ML estimates for real and hypothetical materials (not first-principles results).

ML-r2SCAN with HSE06's shift run on a-Hf0.63Y0.18Si0.19Ox (remark: a learned potential made the glass; this method failed a lab check) finished: estimated Tauc gap = 5.7 eV
ML-r2SCAN with HSE06's shift run on a-Hf0.47Al0.26Zr0.17Te0.1Ox (remark: a learned potential made the glass; this method failed a lab check) finished: estimated Tauc gap = 4.7 eV
ML-r2SCAN with HSE06's shift run on a-Hf0.48Sc0.2Al0.16Mg0.16Ox (remark: a learned potential made the glass; this method failed a lab check) finished: estimated Tauc gap = 5.6 eV
ML-r2SCAN with HSE06's shift run on a-Hf0.54Te0.29S0.17 (remark: a learned potential made the glass; this method failed a lab check) finished: estimated Tauc gap = 2.3 eV
ML-r2SCAN with HSE06's shift run on amorphous W78B22 oxynitride with 45% N (remark: a learned potential made the glass; this method failed a lab check) finished: estimated Tauc gap = 3.0 eV
ML-r2SCAN with HSE06's shift run on a-Al0.76Nb0.2Zr0.04Ox (remark: a learned potential made the glass; this method failed a lab check) finished: estimated Tauc gap = 4.5 eV
ML-r2SCAN with HSE06's shift run on amorphous hafnium aluminum lanthanum oxynitride (Hf0.48Al0.42La0.1O1.02N0.48) (remark: a learned potential made the glass; this method failed a lab check) finished: estimated Tauc gap = 3.9 eV
ML-r2SCAN with HSE06's shift run on a-Te0.77In0.23 (remark: a learned potential made the glass; this method failed a lab check) finished: estimated Tauc gap = 0.8 eV
ML-r2SCAN with HSE06's shift run on a-Ti0.44Se0.27Si0.19S0.1 (remark: a learned potential made the glass; this method failed a lab check) finished: estimated Tauc gap = 2.4 eV
ML-r2SCAN with HSE06's shift run on amorphous hafnium aluminum oxynitride (Hf0.96Al0.04O0.424N1.037) (remark: a learned potential made the glass; this method failed a lab check) finished: estimated Tauc gap = 2.9 eV
ML-r2SCAN with HSE06's shift run on a-Sb0.36Bi0.3Te0.24Se0.1 (remark: a learned potential made the glass; this method failed a lab check) finished: estimated Tauc gap = 0.6 eV
ML-r2SCAN with HSE06's shift run on amorphous Ge27Te49S24 (remark: a learned potential made the glass; this method failed a lab check) finished: estimated Tauc gap = 0.8 eV
ML-r2SCAN with HSE06's shift run on a-S0.37Te0.23As0.21Ge0.19 (remark: a learned potential made the glass; this method failed a lab check) finished: estimated Tauc gap = 1.2 eV
ML-r2SCAN with HSE06's shift run on a-Se0.89S0.11 (remark: a learned potential made the glass; this method failed a lab check) finished: estimated Tauc gap = 1.5 eV
ML-r2SCAN with HSE06's shift run on a-La0.57Ti0.38Si0.05Ox (remark: a learned potential made the glass; this method failed a lab check) finished: estimated Tauc gap = 4.7 eV
ML-r2SCAN with HSE06's shift run on a-Sb0.46Se0.27Te0.19Mg0.08 (remark: a learned potential made the glass; this method failed a lab check) finished: estimated Tauc gap = 0.8 eV
ML-r2SCAN with HSE06's shift run on a-Hf0.72Ca0.17Ti0.11Ox (remark: a learned potential made the glass; this method failed a lab check) finished: estimated Tauc gap = 4.5 eV
ML-r2SCAN with HSE06's shift run on a-Ti0.42Nb0.32Ge0.26Ox (remark: a learned potential made the glass; this method failed a lab check) finished: estimated Tauc gap = 4.2 eV
ML-r2SCAN with HSE06's shift run on a-Se0.59As0.27Sb0.14 (remark: a learned potential made the glass; this method failed a lab check) finished: estimated Tauc gap = 1.5 eV
ML-r2SCAN with HSE06's shift run on a-Ge0.41Na0.26Zr0.23Hf0.1Ox (remark: a learned potential made the glass; this method failed a lab check) finished: estimated Tauc gap = 5.1 eV
ML-r2SCAN with HSE06's shift run on a-La0.61Ti0.15Zr0.13Y0.11Ox (remark: a learned potential made the glass; this method failed a lab check) finished: estimated Tauc gap = 4.7 eV
ML-r2SCAN with HSE06's shift run on amorphous silicon aluminum phosphorus oxynitride (Si0.56Al0.32P0.12O1.478N0.281) (remark: a learned potential made the glass; this method failed a lab check) finished: estimated Tauc gap = 6.0 eV
ML-r2SCAN with HSE06's shift run on a-Sb0.57Te0.21Se0.13Mg0.09 (remark: a learned potential made the glass; this method failed a lab check) finished: estimated Tauc gap = 0.5 eV
ML-r2SCAN with HSE06's shift run on a-Te0.33In0.29La0.19Bi0.19Ox (remark: a learned potential made the glass; this method failed a lab check) finished: estimated Tauc gap = 3.5 eV